Calculated results with some random noise added

According to approximate HSE06, Mg on Al's site next to Mg on Al's site in θ-Al2O3 has a binding energy of the +1 complex of -0.04 eV.

According to approximate HSE06, an extra Cr atom between lattice sites with the Zn-on-Si substitution as its nearest neighbour in Si-I has a binding energy (positive if they attract) (between neutral defects) of 2.86 eV.

At the approximate HSE06 level, the Mn_Ga substitutional defect immediately neighbouring the Be interstitial in hexagonal GaN shows a complex binding energy with E_F at the conduction band's bottom of 1.27 eV.

At the approximate HSE06 level, the Si_Hf-Si_Hf complex in Hf0.5Zr0.5O2 in hafnia's polar orthorhombic form, with Hf and Zr in alternate (001) planes (remark: the host may rearrange around Si_Hf–Si_Hf(+2)) shows a reaction energy gain for Si_Hf(+1) + Si_Hf(+1) → Si_Hf–Si_Hf(+2) of 0.74 eV.

According to approximate r2SCAN, S migration by the interstitial mechanism in Y3Al5O12 (space group Ia-3d) (garnet, charge -2) (remark: r2SCAN's barrier changed by +0.52 eV from the smaller supercell to the larger, so it may not be converged in the cell's size; In r2SCAN a form with the displaced host atom further from the guest, or the host further rearranged, lies up to 0.4 eV below the lowest compact form) has a hopping barrier for long-range diffusion (along [1 -1 -1]) of 1.91 eV.

At the approximate HSE06 level, a complex of substitutional Sr on the Hf site and the Nb_Hf substitutional defect at nearest-neighbour separation in monoclinic HfO2 (remark: the host may rearrange around Nb_Hf–Sr_Hf(+1)) shows a ε(+1/-1) referenced to the valence band edge of 0.5 eV.

At the approximate HSE06 level, the Te vacancy immediately neighbouring a vacancy on the Te sublattice in cubic CdTe shows a binding energy of the complex formed via v_Te(0) + v_Te(+2) → v_Te–v_Te(+2) of 0.18 eV.

According to approximate HSE06, the Al_Si-C_O pair in α-quartz SiO2 (space group P3221) (remark: Al_Si–C_O(0) has rearranged away from the named sites) has a binding energy (positive if they attract) (between neutral defects) of 2.43 eV.

According to approximate r2SCAN, Ag in interstitial configuration [+1] in BAs (zinc-blende) has a hopping barrier for long-range diffusion (in all three dimensions) of 1.29 eV.

At the approximate HSE06 level, Ga on As's site next to Se on As's site in cubic GaAs shows a binding energy for Ga_As(0) + Se_As(+1) → Ga_As–Se_As(+1) of 0.07 eV.

At the approximate HSE06 level, the P_In-P_In complex in zinc-blende InP (space group F-43m) shows a thermodynamic 0/-2 level above the valence band of 1.25 eV.

At the approximate r2SCAN level, interstitial Ge diffusion in Si3N4 (space group P63/m) (β-phase, charge 0) shows a hopping barrier for long-range diffusion (along [0 0 1]) of 0.18 eV.

According to approximate HSE06, F on O's site next to Hf on Al's site in rhombohedral LaAlO3 has a pair binding energy for a Fermi level at mid-gap of -0.54 eV.

At the approximate r2SCAN level, Ga_Zn bound to a nearest-neighbour Zn vacancy [-1] in ZnS (zinc-blende) shows a migration barrier (in all three dimensions) of 1.77 eV.

At the approximate HSE06 level, the O_N-V_N complex in cubic BN (remark: O_N–v_N can rearrange into a lower defect; v_N can rearrange into a lower defect) shows a binding energy of the pair in charge state 0 of 2.76 eV.

According to approximate HSE06, a Si atom occupying a Hf site paired with a vacancy on the Hf site in hafnon (HfSiO4) (remark: the host may rearrange around Si_Hf–v_Hf(+3); the host may rearrange around v_Hf(+2)) has an energy released by the reaction Si_Hf(+1) + v_Hf(+2) → Si_Hf–v_Hf(+3) of 1.38 eV.